Output of a DFT surrogate for known or invented materials (not simulated directly):

With ML-r²SCAN+rVV10, we obtain for Ba1 In1 Ni1 (space group P-3m1) a Drude plasma energy ħΩ_p of 3.33 eV. Calculations on the (110) B2 Ca1 N4 Sn1 surface (space group I-42m) with ML-DFT-r2SCAN yield a valence band maximum below the vacuum level of 4.49 eV. Calculations on a GaAs/Al0.4375Ga0.5625As0.75Sb0.25 heterostructure, coherently strained to (001)-oriented GaAs with ML-HSE06 + SOC (remark: this method failed a lab check) yield a hole barrier from GaAs into Al0.4375Ga0.5625As0.75Sb0.25 of -0.18 eV. With ML-DFT-HSE06, we obtain for the (110) F6 Sn1 Sr1 surface (space group Fm-3m) (from the bulk band edges) a valence band maximum below the vacuum level of 11.33 eV. With ML-DFT-HSE06, we obtain for Hf4Mg4SiP3Rh4 (space group P-31m) an estimated E_gap of 0.00 eV. Calculations on Cr6 Hf2 La3 N18 Nb4 (space group Cm) with ML-DFT-PBEsol yield a shear modulus G of 128 GPa. Calculations on a film of a-Tm0.9Sn0.1O1.55 on GaN with ML-r²SCAN with hybrid band edges (remark: a learned potential made the glass; this method failed a lab check; 4f levels left out) yield a conduction band offset (Tm0.9Sn0.1O1.55 minus GaN) of 0.83 eV. Calculations on a Ti2AlC(0001)/orthorhombic BaTiO3(010) Schottky contact with ML-r²SCAN+rVV10 with HSE06 band edges (remark: this method failed a lab check) yield a φ_Bn of 0.16 eV.